Machine-learning estimates, not calculations

Q: What does ML-estimated r²SCAN+rVV10 give for cubic Pd$_{16}$S$_7$(110) on top of cubic HfRu(110)?
A: The work of separation is 3.72 J m-2.

Task: estimate the ML-estimated r²SCAN+rVV10 result for CsCl-type TbZn(100) on top of α-V$_2$C(110).
Answer: work of separation 3.89 J m-2

Task: estimate the ML-estimated r²SCAN+rVV10 result for δ-Ni$_2$Si(001) on top of trigonal ZrS$_2$(0001) (remark: this method failed a lab check: work of separation).
Answer: work of separation 1.07 J m-2

Q: What does ML-estimated r²SCAN+rVV10 give for tetragonal VNi$_3$(112) on top of rhombohedral La$_4$Ti$_3$O$_{12}$(0001) (remark: this method failed a lab check: work of separation)?
A: The work of separation is 1.64 J m-2.

Q: What does ML-estimated r²SCAN+rVV10 give for monoclinic SrGeO$_3$(10$\bar{1}$) on top of tetragonal K$_2$PdCl$_4$(001)?
A: The work of separation is 0.42 J m-2.

Task: estimate the ML-estimated r²SCAN+rVV10 result for Cmcm ZrSi(010) on P4/nmm LaCuOSe(100) (remark: this method failed a lab check: work of separation).
Answer: work of separation 1.12 J m-2

Q: What does ML-estimated r²SCAN+rVV10 give for P4/mmm TiAl(001) on Pm-3m TmAu(100)?
A: The work of separation is 3.49 J m-2.

Task: estimate the ML-estimated r²SCAN+rVV10 result for orthorhombic ScSi(010) on top of B$_{27}$-TiB(101).
Answer: work of separation 2.93 J m-2

Task: estimate the ML-estimated r²SCAN+rVV10 result for P-31m Ta2N(0001) on P-3m1 CaZn2As2(0001) (remark: this method failed a lab check: work of separation).
Answer: work of separation 2.59 J m-2

Task: estimate the ML-estimated r²SCAN+rVV10 result for trigonal NiTe$_2$(0001) on top of cubic Pd$_3$Sn(111).
Answer: work of separation 1.45 J m-2

Q: What does ML-estimated r²SCAN+rVV10 give for cubic TbHg(110) on top of rhombohedral LaAlO$_3$(11$\bar{2}$0) (remark: this method failed a lab check: work of separation)?
A: The work of separation is 1.94 J m-2.

Q: What does ML-estimated r²SCAN+rVV10 give for hexagonal Pt$_2$Si$_3$(0001) on top of ε-GaSe(0001) (remark: this method failed a lab check: work of separation)?
A: The work of separation is 1.06 J m-2.

Task: estimate the ML-estimated r²SCAN+rVV10 result for orthorhombic RbO(011) on top of trigonal Te(10$\bar{1}$0).
Answer: work of separation 0.39 J m-2

Task: estimate the ML-estimated r²SCAN+rVV10 result for Pm-3m TbHg(111) on Fddd BaAu2P4(001) (remark: this method failed a lab check: work of separation).
Answer: work of separation 2.39 J m-2

Task: estimate the ML-estimated r²SCAN+rVV10 result for Bi(0001) on V2C(111) (ζ-Fe2N structure) (remark: this method has passed no lab check, and failed one on pairs that react).
Answer: work of separation 1.68 J m-2

Q: What does ML-estimated r²SCAN+rVV10 give for rock-salt CdO(100) on top of cubic BeS(100)?
A: The work of separation is 1.96 J m-2.

Task: estimate the ML-estimated r²SCAN+rVV10 result for fcc Ag(111) on top of AuCu3-type TmIn$_3$(111).
Answer: work of separation 1.76 J m-2

Task: estimate the ML-estimated r²SCAN+rVV10 result for rutile RuO$_2$(101) on top of CsCl-type TmTl(110).
Answer: work of separation 3.35 J m-2

Q: What does ML-estimated r²SCAN+rVV10 give for tetragonal V$_5$Si$_3$(101) on top of hexagonal Na$_3$Sb(0001) (remark: this method failed a lab check: work of separation)?
A: The work of separation is 1.2 J m-2.

Task: estimate the ML-estimated r²SCAN+rVV10 result for orthorhombic Y$_4$C$_5$(110) on top of orthorhombic BaSi$_2$O$_5$(100) (remark: this method failed a lab check: work of separation).
Answer: work of separation 0.8 J m-2

Q: What does ML-estimated r²SCAN+rVV10 give for bcc Ta(110) on top of tetragonal MnGa(001)?
A: The work of separation is 4.72 J m-2.

Task: estimate the ML-estimated r²SCAN+rVV10 result for orthorhombic HfTe$_5$(010) on top of orthorhombic Bi$_2$O$_2$S(021) (remark: this method failed a lab check: work of separation).
Answer: work of separation 0.37 J m-2

Task: estimate the ML-estimated r²SCAN+rVV10 result for pyrite-type CuS$_2$(110) on top of trigonal Pr$_2$O$_2$Se(01$\bar{1}$1) (remark: this method failed a lab check: work of separation).
Answer: work of separation 0.94 J m-2

Q: What does ML-estimated r²SCAN+rVV10 give for BaSnF6(11-20) [R-3] with a NbB(010) [Cmcm] overlayer (remark: this method failed a lab check: work of separation)?
A: The work of separation is 2.66 J m-2.